Approximate values from a learned model.

[ML-DFT-r2SCAN] BaAg₄Zn₂ [I4/mmm]: worst-axis resistivity scaling figure of merit ρ0 × λ = 17.4 ×10⁻¹⁶ Ω m²